Predictions of a model fitted to DFT for known or invented materials:

ML-r²SCAN run on Hf6MnCu4Cd2 [I4/mmm] finished: G-modulus = 50 GPa
ML-r²SCAN with HSE06 band edges run on Cu2CdGeSe4 (copper cadmium germanium selenide) [I-4], Cd antisite on the Ge site (Cd_Ge), at the chemical potential limit most favorable to the defect (remark: further charges may be stable) finished: midgap formation energy = 1.55 eV
ML-r²SCAN+rVV10 run on Ti2CuS2 in bilayer form (remark: this method failed a lab check) finished: work of adhesion (Wad) = 0.426 J/m2
ML-r²SCAN run on LaFeN2 [C2] finished: G-modulus = 51 GPa